GaAl₂P₃ (space group Cc), Mn at the Ga position (MnGa), in the growth regime where the defect forms most readily; ML-r²SCAN+rVV10 with HSE06 band edges (remark: further charges may be stable); formation energy with Fermi level in mid gap: 0.86 eV